Surrogate-model predictions

- baddeleyite (ZrO2), P(Zr)-Sc(Zr): surrogate HSE06 association energy for P(Zr)^3- + Sc(Zr)^- -> (P(Zr)–Sc(Zr))^4- (positive if bound) -0.29 eV
- rutile SnO2 [P42/mnm], Cl on O's site next to S on O's site: ML-predicted HSE06 association energy for neutral pair from neutral constituents (positive if bound) 0.24 eV
- zinc-blende ZnSe, Mg(Zn)-Mg(Zn): surrogate HSE06 association energy for Fermi energy at mid-gap (positive if bound) 0.06 eV
- 4H-SiC, F(C)-Li(i): ML-HSE06 association energy for Fermi energy at the conduction band edge (positive if bound) 2.12 eV
- rutile (TiO2), C(O)-Mn(Ti): ML-estimated HSE06 association energy for C(O)^6+ + Mn(Ti)^- -> (C(O)–Mn(Ti))^5+ (positive if bound) 1.02 eV
- zircon-type HfSiO4, Al(Si)-Re(Hf): ML-estimated HSE06 association energy for neutral pair from neutral constituents (positive if bound) 3.86 eV
- wurtzite GaN [P63mc], C(N)-Mo(Ga): ML-estimated HSE06 association energy for C(N)^- + Mo(Ga)^+ -> (C(N)–Mo(Ga))^0 (positive if bound) 1.01 eV
- 2H-MoS2 [P63/mmc], C(Mo)-H(i): ML-estimated HSE06 association energy for neutral pair from neutral constituents (positive if bound) 2.21 eV
- α-Al2O3 [R-3c], Li on Al's site next to a vacancy of Al: estimated HSE06 association energy for Li(Al)^- + V(Al)^0 -> (Li(Al)–V(Al))^- (positive if bound) 1.03 eV
- cubic Y2O3 [Ia-3], Ga on O's site next to a vacancy of Y: surrogate HSE06 association energy for Ga(O)^0 + V(Y)^3- -> (Ga(O)–V(Y))^3- (positive if bound) 1.72 eV
- monoclinic HfO2 [P21/c], Na on Hf's site next to Nb on Hf's site: surrogate HSE06 association energy for Fermi level at the host's own trapped hole's level (positive if bound) -0.4 eV
- monoclinic ordered Hf0.5Zr0.5O2 [Pc], B(Zr)-N(O), an ordered alloy: estimated HSE06 association energy for Fermi energy at mid-gap (positive if bound) 0.19 eV
- diamond cubic Si [Fd-3m], interstitial Cr next to interstitial Cr: ML-estimated HSE06 association energy for neutral pair from neutral constituents (positive if bound) 0.98 eV
- wurtzite AlN, As(Al)-B(Al): estimated HSE06 association energy for Fermi energy at the valence band edge (positive if bound) -0.23 eV
- diamond-cubic Ge, S(Ge)-Te(Ge): surrogate HSE06 association energy for S(Ge)^0 + Te(Ge)^2+ -> (S(Ge)–Te(Ge))^2+ (positive if bound) 1.47 eV
- ZB InP, F(P)-S(P): ML-HSE06 association energy for F(P)^0 + S(P)^+ -> (F(P)–S(P))^+ (positive if bound) 0.5 eV
- alpha-quartz SiO2 [P3221], Ga(Si)-Zn(Si): ML-estimated HSE06 association energy for Ga(Si)^- + Zn(Si)^- -> (Ga(Si)–Zn(Si))^2- (positive if bound) -0.27 eV
- zinc-blende Si0.5Ge0.5 [F-43m], Ag(Si)-O(i), an ordered alloy: surrogate HSE06 association energy for Fermi energy at the conduction band edge (positive if bound) 0.2 eV
- bixbyite In2O3, S(O)-Ti(In): surrogate HSE06 association energy for S(O)^4+ + Ti(In)^+ -> (S(O)–Ti(In))^5+ (positive if bound) -0.59 eV
- zinc-blende GaAs [F-43m], Cl on As's site next to N on As's site: ML-predicted HSE06 association energy for Cl(As)^0 + N(As)^0 -> (Cl(As)–N(As))^0 (positive if bound) 0.38 eV
- cubic diamond (C), Si(C)-K(i): estimated HSE06 association energy for Si(C)^0 + K(i)^+ + 2 e⁻ -> (Si(C)–K(i))^- (positive if bound) -0.11 eV
- wurtzite ZnO [P63mc], I(O)-Te(O): surrogate HSE06 association energy for neutral pair from neutral constituents (positive if bound) 0.08 eV
- β-Ga2O3 [C2/m], Mo on Ga's site next to P on O's site: ML-predicted HSE06 association energy for Mo(Ga)^2+ + P(O)^5+ -> (Mo(Ga)–P(O))^7+ (positive if bound) -2.28 eV
- alpha-SnO [P4/nmm], Mg on Sn's site next to a vacancy of Sn: ML-predicted HSE06 association energy for Mg(Sn)^0 + V(Sn)^2- + 2 h⁺ -> (Mg(Sn)–V(Sn))^0 (positive if bound) 0.44 eV
- quartz-type GeO2, Zn(Ge)-V(O): ML-predicted HSE06 association energy for neutral pair from neutral constituents (positive if bound) 4.34 eV
- B1 MgO, B(Mg)-Li(i): ML-HSE06 association energy for neutral pair from neutral constituents (positive if bound) 1.94 eV
- monoclinic Ga1 In1 O4 Zn1 [P2/m], Zn(Ga)-Zr(In), an ordered alloy: ML-predicted HSE06 association energy for Zn(Ga)^- + Zr(In)^+ -> (Zn(Ga)–Zr(In))^0 (positive if bound) 0.39 eV